ML estimates for possibly hypothetical materials (not calculations).

| Formula | Symmetry | System | Theory | Result |
|---|---|---|---|---|
| Ti<sub>3</sub>PdSeO<sub>9</sub> | P-4, #81 | at a temperature of 300 K | ML-r2SCAN+rVV10 | isotopically pure κ<sub>ph</sub> 3.6 W/mK |
| LaTiAsO<sub>6</sub> | P312, #149 | - | ML-DFT-r2SCAN | Tr(κ<sub>L</sub>)/3 of the isotopically pure material at 300 K (BTE, r2SCAN functional) 5.4 W/mK |
| RbLiHgTe2 | I-4m2 | - | ML-r2SCAN+rVV10 | Tr(κ<sub>L</sub>)/3 of the isotopically pure material at 300 K (BTE, r2SCAN functional) 0.59 W/mK |
| In6Hg3Te4Se8 | I-42d | - | ML-r2SCAN+rVV10 | Tr(κ<sub>L</sub>)/3 of the isotopically pure material at 300 K (BTE, r2SCAN functional) 0.65 W/mK |
| lithium perrhenate | C2/m, #12 | at a temperature of 300 K | ML-DFT-r2SCAN | isotopically pure κ<sub>ph</sub> 1.00 W/mK |
| Ca<sub>6</sub>Mg<sub>4</sub>AlSb<sub>9</sub>Au<sub>4</sub> | P-1, #2 | at a temperature of 300 K | ML-r2SCAN+rVV10 | isotopically pure κ<sub>ph</sub> 0.88 W/mK |
| NiZn<sub>2</sub>AlTe<sub>4</sub> | Cmme, #67 | temperature: 300 | ML-DFT-r2SCAN | Tr(κ<sub>L</sub>)/3 of the isotopically pure material at 300 K (BTE, r2SCAN functional) 5.6 W/mK |
| K<sub>2</sub>LiVS<sub>4</sub> | P2<sub>1</sub>/m, #11 | at a temperature of 300 K | ML-DFT-r2SCAN | isotopically pure κ<sub>ph</sub> 0.57 W/mK |
| magnesium orthosilicate | Fddd, #70 | at a temperature of 300 K | ML-r2SCAN+U | isotopically pure κ<sub>ph</sub> 8.2 W/mK |
| Sr<sub>2</sub>TiSiO<sub>6</sub> | P2<sub>1</sub>2<sub>1</sub>2<sub>1</sub>, #19 | at a temperature of 300 K | ML-r2SCAN+U | isotopically pure κ<sub>ph</sub> 2.22 W/mK |
| TlHoTe<sub>2</sub> | R-3m, #166 | at a temperature of 300 K | ML-r2SCAN+rVV10 | isotopically pure κ<sub>ph</sub> 1.26 W/mK |
| MgP2 | P43212 | at 300 K | ML-DFT-r2SCAN | isotopically pure κ<sub>ph</sub> 11.6 W/mK |
| K<sub>3</sub>AlTe<sub>3</sub> | P2<sub>1</sub>/c, #14 | at a temperature of 300 K | ML-r2SCAN+rVV10 | isotopically pure κ<sub>ph</sub> 0.38 W/mK |
| boron diselenide | C2, #5 | at a temperature of 300 K | ML-r2SCAN+rVV10 | isotopically pure κ<sub>ph</sub> 5.5 W/mK |
| SeP<sub>4</sub> | C2/m, #12 | at a temperature of 300 K | ML-DFT-r2SCAN | isotopically pure κ<sub>ph</sub> 10.4 W/mK |
| BeSnAsP | C2, #5 | - | ML-DFT-r2SCAN | Tr(κ<sub>L</sub>)/3 of the isotopically pure material at 300 K (BTE, r2SCAN functional) 28.3 W/mK |
| NaAl(VO<sub>4</sub>)F | C2/c, #15 | at a temperature of 300 K | ML-DFT-r2SCAN | isotopically pure κ<sub>ph</sub> 4.4 W/mK |
| KAl<sub>3</sub>AsSe<sub>9</sub> | P-1, #2 | - | ML-r2SCAN+rVV10 | Tr(κ<sub>L</sub>)/3 of the isotopically pure material at 300 K (BTE, r2SCAN functional) 0.61 W/mK |
| ZnIr2Se4 | Fd-3m | temperature: 300 | ML-r2SCAN+rVV10 | Tr(κ<sub>L</sub>)/3 of the isotopically pure material at 300 K (BTE, r2SCAN functional) 19.6 W/mK |
| Ba2Ni3O8 | P-1 | at 300 K | ML-r2SCAN+U | isotopically pure κ<sub>ph</sub> 8.6 W/mK |
| Ra<sub>2</sub>V<sub>2</sub>CdS<sub>7</sub> | Cmc2<sub>1</sub>, #36 | - | ML-r2SCAN+rVV10 | Tr(κ<sub>L</sub>)/3 of the isotopically pure material at 300 K (BTE, r2SCAN functional) 0.97 W/mK |
| MgAu<sub>2</sub>SnS<sub>4</sub> | P2/m, #10 | temperature: 300 | ML-DFT-r2SCAN | Tr(κ<sub>L</sub>)/3 of the isotopically pure material at 300 K (BTE, r2SCAN functional) 5.9 W/mK |
| Ge<sub>5</sub>Si<sub>7</sub>As<sub>2</sub> | C222<sub>1</sub>, #20 | at a temperature of 300 K | ML-DFT-r2SCAN | isotopically pure κ<sub>ph</sub> 40 W/mK |
| CaZnPF | P4/nmm, #129 | - | ML-r2SCAN+rVV10 | Tr(κ<sub>L</sub>)/3 of the isotopically pure material at 300 K (BTE, r2SCAN functional) 5.8 W/mK |